Estimated by a model fitted to DFT

At the ML-estimated DFT-r2SCAN level, Sn migration by the vacancy mechanism in SiC in F-43m (3C, on Si's site, paired with a vacancy of Si, charge 0) shows a migration barrier of 5.61 eV. According to surrogate DFT-HSE06, Hf on Ga's site next to P on N's site in wurtzite GaN in P63mc has an Eb for neutral defects (energy released on pairing) of -0.22 eV. According to ML-predicted DFT-HSE06, strontium on the yttrium site paired with a fluorine interstitial defect in C-type yttrium(III) oxide (remark: shallow levels aren't counted) has a (−1/−2) double acceptor level above the valence band of 1.6 eV. At the ML-estimated DFT-HSE06 level, interstitial C next to interstitial H in bixbyite In2O3 in Ia-3 shows an Eb for Fermi energy at mid-gap (energy released on pairing) of -1.04 eV. According to ML-estimated DFT-HSE06, chlorine on the oxygen site paired with a lithium interstitial defect in alpha-aluminium oxide has an Eb for Fermi energy at the valence band edge (energy released on pairing) of -0.19 eV. According to estimated DFT-r2SCAN, diffusion of interstitial selenium in SiO2 (silicon dioxide) in P3_221 (α-quartz, q = 0) has a migration barrier of 0.73 eV. At the ML-DFT-HSE06 level, calcium on the gallium site paired with tin on the gallium site in β-gallia shows an Eb for Ca_{Ga}^-1 + Sn_{Ga}^+1 -> (Ca_{Ga}-Sn_{Ga})^0 (energy released on pairing) of 0.42 eV. At the ML-predicted DFT-HSE06 level, Ca on Ce's site next to Ti on Ce's site in ceria (CeO2) in Fm-3m (remark: shallow levels aren't counted) shows a (−2/−3) triple acceptor level above the valence band of 3.46 eV.